Neural-network predictions for known or invented materials (not calculations).

| compound | space group | method | remark | result |
|---|---|---|---|---|
| single-layer PbI2/HfN (100) | - | ML-r2SCAN+rVV10 with HSE06 band edges | this method failed a lab check | electron barrier 0.51 eV |
| rhombohedral MgCN2 (01-12)/cubic CdTe (110) | - | ML-r2SCAN+rVV10 | this method failed a lab check | work of separation 0.23 J/m² |
| Hg2TeS3O12F4 | P-1, no. 2 | ML-HSE | - | electronic permittivity 2.78 |
| amorphous Mg-Al-B-O-N (cation ratio Mg:Al:B = 76:19:5, N/(N+O) = 0.28) | - | ML-r2SCAN+rVV10 | a learned potential made the glass | formation energy -2.32 eV/atom |